Estimates for ideal, clean interfaces

{"formula": "hexagonal Nb₂AlC(101̄0) on top of hexagonal LiPd(101̄0)", "xc": "ML-estimated r2SCAN+rVV10", "work of separation per unit area [J/m²]": 2.6}
{"formula": "body-centered cubic Mo(110) on top of γ-Ca₂GeO₄(100)", "xc": "ML-estimated r2SCAN+rVV10", "remark": "this method failed a lab check: work of separation", "work of separation per unit area [J/m²]": 0.8}